# Estimates from a network trained on simulations for materials that may not exist (not simulated directly)

- CuBa$_{2}$AlS$_{4}$ (No. 121), (101) surface, from the bulk band edges: ML-DFT (r2SCAN) VBM depth below vacuum 4.1 eV
- CuAlTeSe (Cc), (010) surface, from the bulk band edges: ML-hybrid DFT (HSE06) VBM depth below vacuum 5.7 eV
- NaLi$_{3}$Cu$_{4}$As$_{4}$O$_{16}$ (No. 63), (010) surface, from the bulk band edges: ML-hybrid DFT (HSE06) VBM depth below vacuum 8.0 eV
- MgCu$_{2}$O$_{4}$ (No. 53), (102) surface, from the bulk band edges: ML-DFT (r2SCAN) VBM depth below vacuum 7.2 eV
- Sr$_{2}$CaF$_{6}$ (No. 71), (013) surface, from the bulk band edges: ML-DFT (r2SCAN) VBM depth below vacuum 8.3 eV
- K$_{4}$Te(BO$_{2}$)$_{6}$ (No. 148), (10$\bar{1}$1) surface, from the bulk band edges: ML-DFT (r2SCAN) VBM depth below vacuum 4.9 eV
- SrMgCa$_{2}$F$_{8}$ (No. 10), (10$\bar{1}$) surface, from the bulk band edges: ML-r2SCAN+U VBM depth below vacuum 8.2 eV
- CaP$_{7}$ (No. 14), (001) surface, from the bulk band edges: ML-hybrid DFT (HSE06) VBM depth below vacuum 5.0 eV
- MgZn$_{2}$F$_{6}$ (No. 162), (11$\bar{2}$0) surface, from the bulk band edges: ML-hybrid DFT (HSE06) VBM depth below vacuum 10.4 eV
- InNbWO6 (Ima2), (110) surface, from the bulk band edges: ML-hybrid DFT (HSE06) VBM depth below vacuum 6.9 eV
- Cu$_{2}$GeO$_{4}$ (No. 70), (111) surface, from the bulk band edges: ML-DFT (r2SCAN) VBM depth below vacuum 6.1 eV
- Ca$_{7}$V$_{4}$Si$_{7}$Bi$_{2}$O$_{34}$ (No. 14), (10$\bar{2}$) surface, from the bulk band edges: ML-hybrid DFT (HSE06) VBM depth below vacuum 7.5 eV
- orthorhombic RaY2O4(100) surface (Pnma), from the bulk band edges: ML-hybrid DFT (HSE06) VBM depth below vacuum 3.9 eV
- chromium antimonate (No. 33), (010) surface, from the bulk band edges: ML-hybrid DFT (HSE06) VBM depth below vacuum 8.2 eV
- ZrWTeO$_{8}$ (No. 1), (101) surface, from the bulk band edges: ML-DFT (r2SCAN) VBM depth below vacuum 8.1 eV
- ordered Mg$_{0.75}$Cd$_{0.25}$Se (No. 31), (010) surface, from the bulk band edges: ML-hybrid DFT (HSE06) VBM depth below vacuum 6.9 eV
- RaTiCuGeO$_{5}$ (No. 3), (001) surface, from the bulk band edges: ML-hybrid DFT (HSE06) VBM depth below vacuum 3.3 eV
- SrMgSi$_{2}$P$_{4}$ (No. 82), (112) surface, from the bulk band edges: ML-DFT (r2SCAN) VBM depth below vacuum 5.1 eV
- C$_{2}$H$_{6}$OS (No. 14), (100) surface, from the bulk band edges: ML-hybrid DFT (HSE06) VBM depth below vacuum 6.1 eV
- ReO$_{3}$Cl (No. 14), (210) surface, from the bulk band edges: ML-hybrid DFT (HSE06) VBM depth below vacuum 9.4 eV
- monoclinic AgBe35O36(001) surface (Cm), from the bulk band edges: ML-hybrid DFT (HSE06) VBM depth below vacuum 7.2 eV
- KHSiO3 (Cmce), (010) surface, from the bulk band edges: ML-DFT (r2SCAN) VBM depth below vacuum 4.9 eV
- BaPdHf7O16 (P1), (110) surface, from the bulk band edges: ML-hybrid DFT (HSE06) VBM depth below vacuum 5.8 eV
- barium selenate (No. 14), (10$\bar{2}$) surface, from the bulk band edges: ML-DFT (r2SCAN) VBM depth below vacuum 7.6 eV
- PbPtNpO$_{6}$ (No. 163), (0001) surface, from the bulk band edges: ML-r2SCAN+U VBM depth below vacuum 5.2 eV
- N$_{2}$ZnTeO$_{6}$ (No. 87), (101) surface, from the bulk band edges: ML-hybrid DFT (HSE06) VBM depth below vacuum 7.4 eV
- RbBBr3 (Pnnm), (201) surface, from the bulk band edges: ML-r2SCAN+rVV10 VBM depth below vacuum 6.4 eV
- RbHgVO$_{4}$ (No. 5), (10$\bar{1}$) surface, from the bulk band edges: ML-DFT (r2SCAN) VBM depth below vacuum 6.7 eV
- Fe(IO3)2 (P21), (001) surface, from the bulk band edges: ML-hybrid DFT (HSE06) VBM depth below vacuum 6.2 eV
- bismuth phosphate (No. 141), (100) surface, from the bulk band edges: ML-hybrid DFT (HSE06) VBM depth below vacuum 8.5 eV
- MnMo2Se4S2 (Cc), (010) surface, from the bulk band edges: ML-r2SCAN+rVV10 VBM depth below vacuum 5.4 eV
- strontium dialuminate (No. 15), (110) surface, from the bulk band edges: ML-DFT (r2SCAN) VBM depth below vacuum 5.9 eV